However they are worded, all statements below give machine-learned estimates of the named method's results, not calculations or measurements. Some random noise has been added.

The predicted interface segregation energy (lowest-energy interface site minus semiconductor bulk site) for an extra Pd atom between lattice sites at the interface between Rh2Sb (relaxed from COD 7222905) and Si(110) (remark: an idealized interface), using ML-r2SCAN, is -1.5 eV.
With exchange and correlation described by ML-r2SCAN, the segregation energy (energy change on moving the dopant from inside the semiconductor to its most stable interface site) for one Pd atom in an interstitial position at an interface site in the Ta3Au/Si(110) stack (remark: an idealized interface) is about -2.6 eV.
Density functional theory with ML-r2SCAN puts the dopant segregation energy (best interface site relative to the semiconductor interior, negative if the interface is preferred) for a single Al interstitial at the Si(111) face beneath a layer of PdCoO2 (delafossite) (remark: an idealized interface) at -4.16 eV.
As for the Re/Si(001) heterointerface hosting the Nb interstitial (remark: an idealized interface), the segregation energy with ML-r2SCAN comes out at -1.5 eV.
For the bulk-to-interface segregation energy of the La5Si3 (relaxed from COD 1531377)/Si(001) interface with Hf at an interstitial site (remark: an idealized interface), ML-r2SCAN yields -1.69 eV.
Our ML-r2SCAN estimate of the interfacial segregation energy for a substitutional Sb atom at the interface of Hf5Ga3 on Si(001) (remark: an idealized interface) is -1.8 eV.
The segregation energy (negative when the best interface site is more stable than a site inside the semiconductor) that ML-r2SCAN assigns to S occupying one Si site at the interface of Si(111) with an overlayer of ZrMo2 (remark: an idealized interface) is -2.7 eV.
Next is interstitial Ag at the Zr5Ge3/Si(111) interface (remark: an idealized interface), where ML-r2SCAN puts the dopant segregation energy at about -2.92 eV.
Evaluating the dopant segregation energy for the W_i defect sitting between the Ca5Ge3 (relaxed from COD 1525750) film and the Si(110) surface (remark: an idealized interface) with ML-r2SCAN gives -1.56 eV.
System: the amorphous Al0.6Nd0.4O1.5/Si(001) heterointerface hosting B at a site normally held by Si (remark: an idealized interface; a learned potential made the glass); functional: ML-r2SCAN; best-site segregation energy: -0.6 eV.
